In0.125Ga0.875As0.25Sb0.75/MgTe0.5Se0.5, pseudomorphic on ZnTe(001) was studied in ML-HSE06 + spin-orbit coupling (remark: this method failed a lab check), where its band offset VBM(In0.125Ga0.875As0.25Sb0.75) − VBM(MgSe0.5Te0.5) equals 1.58 eV.
GaP0.5As0.5/Ga0.75Al0.25P, pseudomorphic on Al0.5Ga0.5P(001) was studied in ML-HSE06 + spin-orbit coupling (remark: this method failed a lab check), where its band offset VBM(GaAs0.5P0.5) − VBM(Al0.25Ga0.75P) equals 0.54 eV.
AlSb/ZnSe0.125S0.875, pseudomorphic on InAs(001) was studied in ML-HSE06 + spin-orbit coupling (remark: this method failed a lab check), where its band offset VBM(AlSb) − VBM(ZnS0.875Se0.125) equals 1.08 eV.
InP/Cd0.3125Mg0.6875S0.4375Se0.5625, pseudomorphic on InP(001) was studied in ML-HSE06 + spin-orbit coupling (remark: this method failed a lab check), where its band offset VBM(InP) − VBM(Cd0.3125Mg0.6875S0.4375Se0.5625) equals 1.13 eV.
Al0.4375Ga0.5625As0.625P0.375/In0.6875Ga0.3125As0.0625P0.9375, pseudomorphic on GaAs(001) was studied in ML-HSE06 + spin-orbit coupling (remark: this method failed a lab check), where its band offset VBM(Al0.4375Ga0.5625As0.625P0.375) − VBM(In0.6875Ga0.3125As0.0625P0.9375) equals 0.00 eV.
Within ML-HSE06 + spin-orbit coupling, MgS/In0.6875Al0.3125P on InP(001) (remark: this method failed a lab check) is found to have a band offset VBM(MgS) − VBM(In0.6875Al0.3125P) of -1.78 eV.
In0.25Ga0.75As0.1875Sb0.8125/In0.8125Al0.1875As0.75P0.25, pseudomorphic on InAs0.9375Sb0.0625(001) was studied in ML-HSE06 + spin-orbit coupling (remark: this method failed a lab check), where its band offset VBM(In0.25Ga0.75As0.1875Sb0.8125) − VBM(In0.8125Al0.1875As0.75P0.25) equals 0.61 eV.
In0.125Al0.5625Ga0.3125As/Cd0.9375Mg0.0625S0.3125Se0.6875, pseudomorphic on AlAs0.375Sb0.625(001) was studied in ML-HSE06 + spin-orbit coupling (remark: this method failed a lab check), where its band offset VBM(In0.125Al0.5625Ga0.3125As) − VBM(Cd0.9375Mg0.0625S0.3125Se0.6875) equals 0.91 eV.
Within ML-HSE06 + spin-orbit coupling, Cd0.6875Hg0.3125S/CdS, pseudomorphic on In0.125Al0.875Sb(001) (remark: this method failed a lab check) is found to have a band offset VBM(Hg0.3125Cd0.6875S) − VBM(CdS) of 0.22 eV.
AlAs0.0625P0.9375/In0.1875Al0.8125P on InP(001) was studied in ML-HSE06 + spin-orbit coupling (remark: this method failed a lab check), where its band offset VBM(AlAs0.0625P0.9375) − VBM(In0.1875Al0.8125P) equals 0.00 eV.
Ga0.8125Al0.1875Sb/CdSe, pseudomorphic on In0.875Ga0.125As(110) was studied in ML-HSE06 + spin-orbit coupling (remark: this method failed a lab check), where its band offset VBM(Al0.1875Ga0.8125Sb) − VBM(CdSe) equals 1.48 eV.
Within ML-HSE06 + spin-orbit coupling, InAs/Ga0.9375Al0.0625Sb, pseudomorphic on InP(110) (remark: this method failed a lab check) is found to have a band offset VBM(InAs) − VBM(Al0.0625Ga0.9375Sb) of -0.66 eV.